88.9MgO-6.1B$_2$O$_3$-5Al$_2$O$_3$ glass (mol%) by ML-r2SCAN with HSE06's shift (remark: a learned potential made the glass; this method failed a lab check) => estimated Tauc gap 4.62 eV
amorphous Ti43Zr32Si13Nb12 oxide by ML-r2SCAN with HSE06's shift (remark: a learned potential made the glass; this method failed a lab check) => estimated Tauc gap 4.25 eV
27.7Nb$_2$O$_5$-54SiO$_2$-18.2Al$_2$O$_3$ glass (mol%) by ML-r2SCAN with HSE06's shift (remark: a learned potential made the glass; this method failed a lab check) => estimated Tauc gap 4.54 eV
Ti$_{42}$Si$_{18}$Se$_{40}$ glass by ML-r2SCAN with HSE06's shift (remark: a learned potential made the glass; this method failed a lab check) => estimated Tauc gap 2.22 eV
La$_{0.85}$Mg$_{0.15}$O$_{0.248}$N$_{0.785}$ glass by ML-r2SCAN with HSE06's shift (remark: a learned potential made the glass; this method failed a lab check) => estimated Tauc gap 2.47 eV
Sb$_{28}$Ge$_9$Te$_{38}$Se$_{25}$ glass by ML-r2SCAN with HSE06's shift (remark: a learned potential made the glass; this method failed a lab check) => estimated Tauc gap 0.88 eV
amorphous W92N8 oxide by ML-r2SCAN with HSE06's shift (remark: a learned potential made the glass; this method failed a lab check) => estimated Tauc gap 3.87 eV
52.1HfO$_2$-29.6ZrO$_2$-11.8La$_2$O$_3$-6.5Al$_2$O$_3$ glass (mol%) by ML-r2SCAN with HSE06's shift (remark: a learned potential made the glass; this method failed a lab check) => estimated Tauc gap 5.38 eV
50.5HfO$_2$-37.1TiO$_2$-9.3SiO$_2$-3.1La$_2$O$_3$ glass (mol%) by ML-r2SCAN with HSE06's shift (remark: a learned potential made the glass; this method failed a lab check) => estimated Tauc gap 4.33 eV
amorphous Na53Si27B20 oxynitride with 50% N by ML-r2SCAN with HSE06's shift (remark: a learned potential made the glass; this method failed a lab check) => estimated Tauc gap 4.24 eV
37Al$_2$O$_3$-56.2HfO$_2$-6.8TiO$_2$ glass (mol%) by ML-r2SCAN with HSE06's shift (remark: a learned potential made the glass; this method failed a lab check) => estimated Tauc gap 4.46 eV
Hf$_{0.68}$Y$_{0.17}$La$_{0.15}$O$_{0.998}$N$_{0.561}$ glass by ML-r2SCAN with HSE06's shift (remark: a learned potential made the glass; this method failed a lab check) => estimated Tauc gap 3.48 eV